Output of a DFT surrogate for real and hypothetical materials (not first-principles results):

Calculations on a-In0.6Sc0.4O1.5 on top of Si3Ge with ML-r2SCAN with hybrid band edges (remark: a learned potential made the glass; this method failed a lab check) yield an electron barrier of -0.3 eV.

With ML-r2SCAN with hybrid band edges, we obtain for a-Sc0.6Zr0.4O1.7 on top of 4H-SiC (remark: a learned potential made the glass; this method failed a lab check) an electron barrier of 0.5 eV.

Calculations on a-Zr0.9Mg0.1O1.9 on top of 1L MoS2 with ML-r2SCAN with hybrid band edges (remark: a learned potential made the glass; this method failed a lab check) yield an electron barrier of 2.1 eV.

Calculations on a-Sr0.6Ta0.4O1.6 on top of InAlAs2 with ML-r2SCAN with hybrid band edges (remark: a learned potential made the glass; this method failed a lab check) yield an electron barrier of 1.7 eV.

Calculations on a-Al0.5In0.5O1.09N0.27 on top of GaN with ML-r2SCAN with hybrid band edges (remark: a learned potential made the glass; this method failed a lab check) yield an electron barrier of -0.6 eV.

With ML-r2SCAN with hybrid band edges, we obtain for a-Al0.7Zr0.3O1.65 on top of GaAs (remark: a learned potential made the glass; this method failed a lab check) an electron barrier of 2.1 eV.

With ML-r2SCAN with hybrid band edges, we obtain for a-Dy0.8Ga0.2O1.5 on top of GaN (remark: a learned potential made the glass; this method failed a lab check; 4f levels left out) an electron barrier of 1.2 eV.

Calculations on amorphous La0.7Ti0.3O1.65 on GaN with ML-r2SCAN with hybrid band edges (remark: a learned potential made the glass; this method failed a lab check) yield an electron barrier of 1.7 eV.